Crystal  Space group  Theory  Electron mass (along c) [m_e]
K2(N3)Br  P4/mbm  ML-r2SCAN+rVV10  1.3